Estimated by a model fitted to DFT

1. monoclinic HfO2 [P21/c], vacancy of Hf next to interstitial Cu: ML-predicted hybrid DFT (HSE06) (remark: shallow levels aren't counted) trap level Et − Ev (−2/−1) 1.9 eV